Estimates from a network trained on simulations for materials that may not exist.

Task: estimate the ML-r2SCAN meta-GGA result for non-crystalline (HfO2)0.678(Al2O3)0.111(TiO2)0.211 (remark: a learned potential made the glass).
Answer: ε(0) 18.6

Task: estimate the ML-r2SCAN meta-GGA result for an amorphous SiO2/HfO2 stack with a layer of silver oxide (remark: a learned potential made the glass; this method failed a lab check; the HfO2 is largely crystalline).
Answer: threshold voltage shift ΔV_th -0.945 V

Task: estimate the ML-r2SCAN+rVV10 with HSE06 band edges result for Pmc21 AlGaN2(010) [wurtzite (10-10)] on P-4m2 AlGaAs2(100) [zincblende (110)].
Answer: VBO (AlGaN2 relative to AlGaAs2) -1.86 eV

Q: What does ML-r2SCAN+rVV10 give for a ZrSiSe contact to 1L GaSe?
A: The unrelaxed work of separation W_sep is 0.26 J m⁻².

Q: What does ML-r2SCAN meta-GGA give for non-crystalline Si0.7Sr0.15Al0.15O0.963N0.542 (remark: a learned potential made the glass)?
A: The formation energy per atom (ΔE_f) is -2.29 eV per atom.

Task: estimate the ML-r2SCAN+rVV10 result for the (110) surface of HfP2S6 (space group P42/m).
Answer: ionization energy 6.37 eV

Q: What does ML-r2SCAN+rVV10 give for CaAlSI3 (space group P-3m1) (at 300 K)?
A: The lattice thermal conductivity κ_l in the absence of isotopic disorder is 1.61 W m-1 K-1.

Task: estimate the ML-r2SCAN meta-GGA result for LiSrAuF6 (space group P312).
Answer: hole effective mass m_h* 17.8 m0

Q: What does ML-r2SCAN meta-GGA give for AuGa2 on a GaN(10-10) substrate?
A: The interfacial energy per unit area (γ_int) is 1.20 J m⁻².

Task: estimate the ML-r2SCAN with hybrid band edges result for the a-Al0.7Zr0.3ON0.43/1L WSe2 heterojunction (remark: a learned potential made the glass; this method failed a lab check).
Answer: CBO (Al0.7Zr0.3O1N0.43 relative to WSe2) 1.11 eV

Q: What does ML-HSE06 hybrid DFT give for CaGe2As2 (space group P3221)?
A: The estimated band gap is 0.68 eV.

Task: estimate the ML-r2SCAN meta-GGA result for HoGaS3 (space group Pna21).
Answer: hole effective mass m_h* 1.92 m0